Estimated by a model fitted to DFT

bixbyite In2O3, +4 state of Ge_i by surrogate r2SCAN → rate-limiting migration barrier 1.58 eV